Crystal & Space group & Case & Method & Site-exchange energy for two neighboring atoms [eV] \\
\hline
Ag3AsS4 & I-42m & As and Ag on each other's sites, charge: 0 & ML-DFT-r2SCAN & 1.92 \\